Estimated by a model fitted to DFT

estimated r²SCAN+rVV10 gives orthorhombic Ru5Si3(010) grown on tetragonal Hf2Si(211) a work of separation of 4.79 J/m².

estimated r²SCAN+rVV10 gives cubic HfB12(110) grown on cubic BaSnO3(110) (remark: this method failed a lab check: work of separation) a work of separation of 3.29 J/m².

estimated r²SCAN+rVV10 gives hexagonal Mg(10-10) grown on hexagonal Nb3S4(10-10) a work of separation of 1.31 J/m².

estimated r²SCAN+rVV10 gives WC-type ZrTe(10-11) grown on cubic InP(110) (remark: this method failed a lab check: work of separation) a work of separation of 1.71 J/m².

estimated r²SCAN+rVV10 gives C15 HfMo2(100) grown on cubic LuRh2(100) a work of separation of 5.98 J/m².

estimated r²SCAN+rVV10 gives α-V2C(111) grown on orthorhombic V3B4(001) a work of separation of 5.01 J/m².

estimated r²SCAN+rVV10 gives tetragonal Zr2Si(001) grown on tetragonal MoSi2(001) a work of separation of 4.25 J/m².

estimated r²SCAN+rVV10 gives tetragonal TiGa3(001) grown on rhombohedral Bi(0001) a work of separation of 1.12 J/m².

estimated r²SCAN+rVV10 predicts that L12 VIr3(111) grown on monoclinic ZnSiO3(100) (remark: this method failed a lab check: work of separation) has a work of separation of 1.75 J/m².

estimated r²SCAN+rVV10 gives hexagonal LaSeF(10-10) grown on tetragonal Ba2ZrO4(001) a work of separation of 0.85 J/m².

estimated r²SCAN+rVV10 gives fcc Al(100) grown on trigonal NiTe2(0001) a work of separation of 0.89 J/m².

estimated r²SCAN+rVV10 gives cubic MgAg(111) grown on C15 HfMo2(111) a work of separation of 3.16 J/m².